Estimated by a model fitted to DFT

| formula | symmetry | case | theory | remark | result |
|---|---|---|---|---|---|
| monoclinic zirconium(IV) oxide | P21/c | P substituting for O next to Cl substituting for O (P_O–Cl_O) | ML-HSE06 | - | pairing energy (neutral defects, > 0 is attractive) 3.05 eV |
| zircon-type ZrSiO4 | - | O-vacancy-assisted migration of O-site Te, q = +2 | surrogate r²SCAN | - | migration barrier 3.49 eV |
| 4H-carborundum | - | Na interstitial next to Ge substituting for C (Na_i–Ge_C) | ML-HSE06 | - | pairing energy (Fermi energy at the conduction band edge, > 0 is attractive) 0.28 eV |
| La2O3 | P-3m1 | Ta migration by the interstitial mechanism, hexagonal, charge +5 | ML-estimated r²SCAN | - | migration barrier 1.82 eV |
| zinc-blende ZnS | - | migration of the Sb interstitial, q = -1 | estimated HSE06 | - | migration barrier 0.77 eV |
| zinc-blende gallium monoarsenide | F-43m | Sn substituting for Ga next to Se substituting for As (Sn_Ga–Se_As) | ML-predicted HSE06 | - | pairing energy (neutral defects, > 0 is attractive) 0.16 eV |
| wurtzite GaN | P63mc | Al on Ga's site next to interstitial Ni | surrogate HSE06 | shallow levels aren't counted | charge-state transition level (+1/+2) referenced to the VBM 0.82 eV |
| ZnSe | F-43m | S migration by the interstitial mechanism, zinc-blende, charge 0 | ML-predicted r²SCAN | - | migration barrier 0.65 eV |
| zinc-blende AlAs | F-43m | Mg on Al's site next to interstitial F | ML-HSE06 | - | pairing energy ((Mg_Al–F_i) (q = 0) from Mg_Al (q = -1) + F_i (q = +1), > 0 is attractive) 0.73 eV |
| baddeleyite-type hafnium(IV) oxide | - | Na interstitial next to Se substituting for O (Na_i–Se_O) | estimated HSE06 | - | pairing energy ((Se_O–Na_i) (q = -1) from Se_O (q = 0) + Na_i (q = -1), > 0 is attractive) 0.55 eV |
| wurtzite beryllium monoxide | - | Mg substituting for Be next to F substituting for O (Mg_Be–F_O) | estimated HSE06 | - | pairing energy ((F_O–Mg_Be) (q = -1) from F_O (q = -1) + Mg_Be (q = 0), > 0 is attractive) 1.58 eV |
| cubic boron monoarsenide | - | Ti substituting for B next to S substituting for As (Ti_B–S_As) | ML-HSE06 | shallow levels aren't counted | charge-state transition level (0/+1) referenced to the VBM 1.44 eV |
| c-elemental silicon | - | Cu interstitial next to substitutional N (Cu_i–N_Si) | ML-estimated HSE06 | - | pairing energy ((N_Si–Cu_i) (q = 0) from N_Si (q = -1) + Cu_i (q = +1), > 0 is attractive) 1.51 eV |
| zinc-blende SiGe | - | P substituting for Ge next to La substituting for Si (P_Ge–La_Si), an ordered alloy | ML-predicted HSE06 | - | pairing energy (neutral defects, > 0 is attractive) 1.82 eV |
| zinc-blende cadmium(II) telluride | - | W substituting for Cd next to P substituting for Te (W_Cd–P_Te) | surrogate HSE06 | - | pairing energy ((P_Te–W_Cd) (q = 0) from P_Te (q = -1) + W_Cd (q = +1), > 0 is attractive) 0.56 eV |
| corundum (aluminum(III) oxide) | - | C interstitial next to Ge substituting for Al (C_i–Ge_Al) | ML-estimated HSE06 | shallow levels aren't counted | charge-state transition level (-1/0) under the CBM 3.31 eV |